Surrogate-model predictions

Within estimated r²SCAN+rVV10, the PdCoO2(01-12) (R-3m)/LiCl(100) (Fm-3m) interface (remark: this method failed a lab check: work of separation) is found to have a separation work of 0.5 J m-2.

the Cu2GeTe3(101) (Imm2)/SnS2(0001) (P-3m1) interface was studied in estimated r²SCAN+rVV10 (remark: this method failed a lab check: work of separation), where its separation work equals 0.4 J m-2.

Fm-3m PtSn2(111) on Fd-3m LaRh2(111) was studied in estimated r²SCAN+rVV10, where its separation work equals 2.2 J m-2.

Within estimated r²SCAN+rVV10, P-4m2 HgCdTe2(001) [zincblende (100)] on P4/nmm BaHBr(001) is found to have a separation work of 0.4 J m-2.

Within estimated r²SCAN+rVV10, the Pd(111) (Fm-3m)/AuSn(0001) (P63/mmc) interface is found to have a separation work of 2.9 J m-2.

Within estimated r²SCAN+rVV10, the Ni3B(010) (Pnma)/La(100) (Fm-3m) interface is found to have a separation work of 3.9 J m-2.

the FePt(101) (P4/mmm)/In2Si2O7(010) (C2/m) interface was studied in estimated r²SCAN+rVV10 (remark: this method failed a lab check: work of separation), where its separation work equals 1.3 J m-2.

the TiNiSn(100) (F-43m)/BiInO3(110) (Pna21) interface was studied in estimated r²SCAN+rVV10, where its separation work equals 1.9 J m-2.

Within estimated r²SCAN+rVV10, Pm-3m TmTl(110) on R-3m MgAl2Se4(0001) (remark: this method failed a lab check: work of separation) is found to have a separation work of 0.7 J m-2.

the Pt(111) (Fm-3m)/TaSb2(001) (C2/m) interface was studied in estimated r²SCAN+rVV10, where its separation work equals 4.5 J m-2.

Within estimated r²SCAN+rVV10, P42/mnm CrO2(110) on I4/mmm Sm2O2Te(101) (remark: this method failed a lab check: work of separation) is found to have a separation work of 1.5 J m-2.

the CaS(100) (Fm-3m)/AgScSe2(10-10) (P-3m1) interface was studied in estimated r²SCAN+rVV10, where its separation work equals 0.5 J m-2.

Within estimated r²SCAN+rVV10, the NbP(101) (I41md)/Bi2O2Se(103) (I4/mmm) interface (remark: this method failed a lab check: work of separation) is found to have a separation work of 1.7 J m-2.

the HoMg(110) (Pm-3m)/ZrO2(100) (Pca21) interface was studied in estimated r²SCAN+rVV10 (remark: this method failed a lab check: work of separation), where its separation work equals 2 J m-2.

Within estimated r²SCAN+rVV10, Cmcm NiB(010) on Fm-3m TiN(100) is found to have a separation work of 3 J m-2.

Fd-3m LaPt2(111) on Fm-3m ThN(111) was studied in estimated r²SCAN+rVV10, where its separation work equals 2.8 J m-2.